# A fitted model's guesses for materials that may not exist (not simulated directly)

| formula | space group | case | theory | remark | result |
|---|---|---|---|---|---|
| bilayer LaAgP₂Se₆ | - | - | ML-r²SCAN+rVV10 | this method failed a lab check | interfacial work of separation 0.261 J m-2 |
| AlLiB₄C₄ | No. 14 | - | ML-DFT (r2SCAN) | - | bulk modulus B 146 GPa |
| PdO₄F₂ | No. 29 | - | ML-hybrid DFT (HSE06) | - | predicted bandgap 2.36 eV |
| Ni₂Pt₄La₃ | No. 12 | - | ML-DFT (r2SCAN) | - | plasma frequency ω_p 2.81 eV |
| W(110)–MoSe₂ monolayer interface | - | - | ML-r²SCAN+rVV10 with HSE06 band edges | this method failed a lab check | n-type barrier height 0.80 eV |
| bilayer MgTl2Se4 | - | - | ML-r²SCAN+rVV10 | this method failed a lab check | interfacial work of separation 0.275 J m-2 |
| SrHf0.5Ti0.5O3/BaSn0.25Ti0.75O3 on SrSnO3(001) | - | - | an ML model of a dielectric-dependent hybrid + spin-orbit coupling | this method failed a lab check | ΔE_v (first layer relative to the second layer) -0.21 eV |
| cubic BN | - | B vacancy migration, ion charge: 3, path: the easiest | ML-r²SCAN on a learned potential's paths | - | diffusion barrier 3.71 eV |